Machine-learning estimates, not calculations

Task: estimate the ML-predicted HSE06 result for the complex formed by F replacing O and Fe replacing Hf in monoclinic hafnium oxide (P21/c, monoclinic).
Answer: complex binding energy (neutral pair from neutral constituents, isolated defects minus complex) 4.89 eV